Learned estimates of DFT results for real and hypothetical materials (not simulated directly):

Within ML-r²SCAN+rVV10 with HSE06 band edges, molybdenum(110)/calcium carbonate (10−14) is found to have a Φ_Bn of 3.0 eV. InTi4N5 (R-3m) was studied in ML-PBEsol, where its modulus of rigidity equals 128 GPa. RbNaMg2P2 (P4mm) was studied in ML-HSE06, where its predicted bandgap energy equals 2.2 eV. the YTeCl(100) surface (Pnma) was studied in ML-r²SCAN+rVV10, where its ionization potential (IP) equals 5.8 eV. Within ML-HSE06+D3, GeAs4O7 (P-3m1) is found to have a predicted bandgap energy of 3.8 eV. Within ML-r²SCAN+rVV10, Sc3PTe3 (P4_2/mnm) (remark: without LO-TO splitting) is found to have a maximum zone-center phonon frequency (no LO-TO splitting) of 342 cm⁻¹. Ga45Ge31As24 glass was studied in ML-r²SCAN+rVV10 (remark: a learned potential made the glass), where its formation energy per atom (E_form) equals 0.0 eV/atom. Within ML-r²SCAN, InTa on amorphous HfO2 (remark: a learned potential made the glass) is found to have a work of adhesion W_ad for rigid separation of 0.7 J/m². Within ML-r²SCAN, Ca2NiSbSn4 (Amm2) is found to have a modulus of rigidity of 24 GPa. Within ML-HSE06, the CaCrO4(12-1) surface (P2_1/c) (from the bulk band edges) is found to have an ionization potential (IP) of 8.9 eV. Within ML-r²SCAN, PdTe5 (P-3m1) is found to have an intrinsic resistivity at 300 K of 40 μΩ cm. Within ML-r²SCAN+D3, S88Si12 glass (remark: a learned potential made the glass) is found to have a predicted E_g excluding tail states of 2.6 eV.